Estimated by a model fitted to DFT

Within estimated DFT (r2SCAN), the Cd–vacancy pair moving on the Y sublattice in bixbyite Y₂O₃ (q=-4) is found to have a migration barrier of 2.33 eV.

As on B's site next to Li on B's site in BN [F-43m] was studied in surrogate hybrid DFT (HSE06), where its binding energy of the complex for E_F at the CBM (positive if bound) equals 0.47 eV.

Within ML-hybrid DFT (HSE06), the (Ca_In–Ca_In) defect complex in bixbyite In₂O₃ (remark: shallow levels aren't counted) is found to have a transition level ε(-/2-) measured down from the CBM of 1.19 eV.

Within surrogate hybrid DFT (HSE06), interstitial Sb (Sbᵢ) diffusion in zinc blende AlAs (q=-1) is found to have a migration barrier of 1.05 eV.

The (Kᵢ–C_O) defect complex in monoclinic HfO₂ [P2₁/c, no. 14] was studied in surrogate hybrid DFT (HSE06), where its binding energy of the complex for C_O⁴⁺ + Kᵢ⁺ -> (C_O–Kᵢ)⁵⁺ (positive if bound) equals -0.43 eV.

As migration by the interstitial mechanism in Ga2O3 [C2/m] (β-phase, charge +1) was studied in ML-estimated DFT (r2SCAN), where its migration barrier equals 0.48 eV.

The (Sc_Zr–Ba_Zr) defect complex in monoclinic ZrO₂ [P2₁/c, no. 14] was studied in ML-predicted hybrid DFT (HSE06), where its binding energy of the complex for neutral defects (positive if bound) equals 1.03 eV.

The (Nᵢ–B_C) defect complex in 4H-SiC [P6₃mc, no. 186] was studied in ML-predicted hybrid DFT (HSE06) (remark: shallow levels aren't counted), where its transition level ε(-/2-) measured from the VBM equals 2.86 eV.

Within ML-hybrid DFT (HSE06), the (Se_N–Li_Al) defect complex in 2H-AlN is found to have a binding energy of the complex for Li_Al⁺ + Se_N³⁺ -> (Li_Al–Se_N)⁴⁺ (positive if bound) of 4.14 eV.

Within surrogate hybrid DFT (HSE06), the (Li_Ce–Hf_Ce) defect complex in ceria (CeO₂) [Fm-3m, no. 225] is found to have a binding energy of the complex for E_F at midgap (positive if bound) of 0.34 eV.

Within ML-hybrid DFT (HSE06), the (Fe_Si–Be_Si) defect complex in sinoite (Si₂N₂O) is found to have a binding energy of the complex for neutral defects (positive if bound) of 0.84 eV.

Within ML-predicted hybrid DFT (HSE06), the (Te_O–In_Al) defect complex in α-Al₂O₃ is found to have a binding energy of the complex for neutral defects (positive if bound) of 0.36 eV.